crystal, symmetry, system, method, remark, result
LiYV3Si4O15, I4/mmm, -, ML-r2SCAN+U, -, B_0 172 GPa
Au3In on top of SiO2, -, -, ML-r²SCAN, a learned potential made the glass, unrelaxed work of adhesion 0.11 J/m²
LiBe2GaS4, I-4, -, ML-r²SCAN, -, predicted band gap 3.43 eV
Ga3Se4, Pnma, "Se vacancy, in the growth that favours it most", ML-r2SCAN with HSE06 band edges, further charges may be stable, E_form (E_F at midgap) 1.39 eV
KRh(SO4)2, C2/m, -, ML-r2SCAN+U and HSE06, -, electronic contribution to the dielectric constant 2.94
Ta0.52Sr0.22Y0.2Al0.06O1.91 glass, -, -, ML-r2SCAN with HSE06's shift, a learned potential made the glass; this method failed a lab check, predicted Tauc bandgap E_g 5.04 eV
RbHgF2, Pmm2, at 300 K, ML-r²SCAN, -, isotopically pure lattice thermal conductivity 0.91 W/m-K
BaIr2Al3, Cmcm, -, ML-r²SCAN, without LO-TO splitting, maximum zone-center phonon frequency (no LO-TO splitting) 402 1/cm
barium dimolybdate, Cc, -, ML-r²SCAN, -, modulus of rigidity (G) 24.3 GPa
Na2ThOs4Si2P2, I4/mmm, -, ML-r²SCAN, -, modulus of rigidity (G) 59 GPa
InSbTe, Pm, -, ML-HSE06 with spin-orbit coupling, -, predicted band gap 1.02 eV
AlMg on amorphous HfO2, -, -, ML-r²SCAN, a learned potential made the glass; this method failed a lab check, effective workfunction Φ_eff 3.31 eV